Machine-learning estimates, not calculations

surrogate r2SCAN+rVV10 run on ZrSiS (001)/Cu2ZnSnSe4 (001) interface (remark: this method failed a lab check: work of separation) finished: work of separation per unit area = 0.47 J/m2
surrogate r2SCAN+rVV10 run on Be (0001)–Al-terminated Ti2AlC (0001) (211 MAX type) interface (remark: this method has passed no lab check, and failed one on pairs that react) finished: interface separation energy = 2.48 J/m2
surrogate r2SCAN+rVV10 run on Pm-3m TiRu(110) on R-3m RbNdO2(10-14) (remark: this method failed a lab check: work of separation) finished: work of separation per unit area = 1.21 J/m2
surrogate r2SCAN+rVV10 run on Pmmn Ag3Sn(021) on P6/mmm SrAg5(10-10) finished: work of separation per unit area = 1.91 J/m2
surrogate r2SCAN+rVV10 run on CuS (0001)/HfN (100) interface finished: work of separation per unit area = 2.5 J/m2
surrogate r2SCAN+rVV10 run on Zn2PN3 (100)/cubic BN (110) interface finished: work of separation per unit area = 0.7 J/m2
surrogate r2SCAN+rVV10 run on TiSi2 (010) (Cmcm)/NbIr (101) interface finished: work of separation per unit area = 4.47 J/m2
surrogate r2SCAN+rVV10 run on MgPSe3 (0001)/Ag2O (100) interface finished: work of separation per unit area = 0.68 J/m2
surrogate r2SCAN+rVV10 run on Pm (0001)/Ta2GaC (0001) interface finished: work of separation per unit area = 3.44 J/m2
surrogate r2SCAN+rVV10 run on cubic NbN (100)/Fe2B (211) interface finished: work of separation per unit area = 2.58 J/m2
surrogate r2SCAN+rVV10 run on HoHg (100)/monoclinic MoO2 (10-1) interface finished: work of separation per unit area = 3.56 J/m2
surrogate r2SCAN+rVV10 run on ZnRh2O4 (110)/CuAlTe2 (110) interface finished: work of separation per unit area = 2.11 J/m2